Approximate values from a learned model for materials that may not exist:

| formula | symmetry | theory | remark | result |
|---|---|---|---|---|
| double perovskite Pr$_{2}$NiMnO$_{6}$ | - | ML-r2SCAN+U | - | shear modulus 83 GPa |
| CsRbSr2Bi2 | P4mm | ML-r2SCAN+rVV10 | - | formation energy -0.88 eV per atom |
| lithium magnesium titanium oxide Li$_{2}$MgTiO$_{4}$ | C2/m | ML-r2SCAN+U | without LO-TO splitting | highest zone-center phonon 666 cm⁻¹ |
| sodium beryllium silver oxide Na$_{3}$Be$_{2}$AgO$_{4}$ | Pm | ML-HSE06 | - | electronic permittivity 2.94 |